Machine-learning estimates for real and hypothetical materials (not calculations):

We ran ML-r2SCAN+rVV10 on KPrTe2(0001) (R-3m) deposited on lithium telluride (111) (Fm-3m) (remark: this method failed a lab check) and found that its ideal work of separation is 0.46 J m⁻².
When B2In4Mo3 (#11) is calculated with ML-DFT-r2SCAN, the estimated band gap is 0.00 eV.
When Ag2BiF8Y (#47) is calculated with ML-DFT-r2SCAN, the estimated band gap is 3.04 eV.
When non-crystalline H0.8Y0.11Ge0.09 is calculated with ML-r2SCAN+rVV10 (remark: a learned potential made the glass), the ΔE_f is -0.61 eV per atom.
When non-crystalline lanthanum silicon aluminum oxynitride (Si/(La+Si+Al) = 0.4, Al/(La+Si+Al) = 0.07, N/(N+O) = 0.1) is calculated with ML-DFT-r2SCAN (remark: a learned potential made the glass), the estimated band gap E_g including band-tail states is 3.76 eV.
When Ru3Ti(010) (#59) is calculated with ML-DFT-r2SCAN, the WF is 4.47 eV.
We ran ML-DFT-r2SCAN on PdSbTi2 (#123) and found that its modulus of elasticity in shear is 54 GPa.
When a vanadium atom occupying a Ti lattice site in BaTi5O11 (barium pentatitanate) (#14) is calculated with ML-DFT-HSE06 (remark: further charges may be stable), the (0/1-) CTL above the VBM is 2.88 eV.
When GaHf2(021) (#72) is calculated with ML-DFT-r2SCAN, the WF is 4.00 eV.
We ran ML-DFT-r2SCAN on AlCO4 (#40) (remark: without LO-TO splitting) and found that its highest-frequency Γ mode without LO–TO splitting is 1704 cm^-1.
We ran ML-DFT-r2SCAN on W in the Pd matrix (T = 750 K) and found that its free energy of solute segregation to grain boundaries is -0.15 eV.
When Au3InPd4(111) (#123) is calculated with ML-DFT-PBEsol, the WF is 4.95 eV.
When the (10-12) surface of Zr3GeCN (P-3m1) is calculated with ML-DFT-r2SCAN, the WF is 3.24 eV.
We ran ML-r2SCAN with HSE06 band edges on a Be monovacancy (V_{Be}) in Be2CdMg2Te5 (#4) (remark: further charges may be stable) and found that its (0/1-) CTL above the VBM is 0.62 eV.
We ran ML-DFT-r2SCAN on Bi6Ir7PdTe6V3(001) (#111) and found that its WF is 4.20 eV.
We ran ML-r2SCAN+rVV10 on amorphous B65Li23Si12 oxide (remark: a learned potential made the glass) and found that its mass density (ρ) is 2.08 g/cm³.
When Ga4NaRu7 (#187) is calculated with ML-DFT-PBEsol, the formation energy from the elements is -0.06 eV per atom.
We ran ML-DFT-PBEsol on As2CoY (#129) and found that its resistivity ρ at 300 K is 32.0 μΩ-cm.
We ran ML-r2SCAN+rVV10 on ordered Rb0.5K0.5SbS2 (#5) (300 K) and found that its κ_L (isotopically pure) is 0.59 W/(m K).
We ran ML-r2SCAN+rVV10 with HSE06 band edges on a Sb interstitial (Sb_{i}) in MgSb2Se4 (#227) (growth conditions most conducive to defect formation) (remark: further charges may be stable) and found that its defect formation energy with E_F halfway between the VBM and CBM is 1.71 eV.
We ran ML-DFT-r2SCAN on an isolated Sr impurity in face-centered cubic platinum and found that its solution energy E_sol (elemental solute reference) is -0.43 eV.
When ordered Ba0.5Ca0.5Se (#129) is calculated with ML-r2SCAN+rVV10, the effective mass of holes is 0.84 m0.
We ran ML-r2SCAN with HSE06 band edges on Mn on Ca's site in CaO (Fm-3m) (remark: further charges may be stable) and found that its (1+/0) CTL above the VBM is 2.29 eV.
When AlHgSbTe(110) (#65) is calculated with ML-r2SCAN+rVV10, the valence band maximum below the vacuum level is 5.08 eV.
When Br6Fr2RbSc (#225) is calculated with ML-r2SCAN+rVV10, the effective mass of holes is 2.53 m0.
When BNaSe3Sr (#4) is calculated with ML-DFT-HSE06, the optical permittivity ε_opt is 4.35.
We ran ML-r2SCAN+rVV10 with HSE06 band edges on the Ba2HfS4(001) (I4/mmm)/NaRhO2(10-14) (R-3m) heterojunction and found that its E_v(film) - E_v(substrate) is -0.51 eV.
When AgBr6LiTc (#163) is calculated with ML-DFT-HSE06, the estimated band gap is 2.05 eV.
We ran ML-r2SCAN+rVV10 on bilayer Hg3AsSe4I (remark: this method failed a lab check) and found that its W_sep is 0.314 J m⁻².
We ran ML-DFT-r2SCAN on In3Au2 (P-1) and found that its K_0 is 68 GPa.
We ran ML-r2SCAN+rVV10 on Ca2HfO8Si2 (#166) (remark: without LO-TO splitting) and found that its highest-frequency Γ mode without LO–TO splitting is 1028 cm^-1.
When Ac5SbSe12Tl2 (#146) is calculated with ML-DFT-r2SCAN (remark: without LO-TO splitting), the highest-frequency Γ mode without LO–TO splitting is 190 cm^-1.